ML-RPBE predicts that the (130) face of barium lanthanum selenide BaLa₂Se₄ (space group #63) has a RPBE adsorption energy of H of 1.07 eV. ML-BEEF-vdW, on RPBE's structures predicts that the (100) face of intermetallic Sc₂ReCu (space group #225) has a ΔE_ads of H* (DFT, BEEF-vdW) of -0.80 eV. ML-RPBE gives the (101̄0) face of intermetallic Ba₂Ca₂Co₉Pd₃ (space group #186) a RPBE adsorption energy of H of -0.46 eV. ML-r2SCAN gives the (101) face of palladium calcium sulfide PdCaS₂ (space group #31) a CO adsorption energy using the regularized-restored SCAN (r²SCAN) functional of -1.01 eV.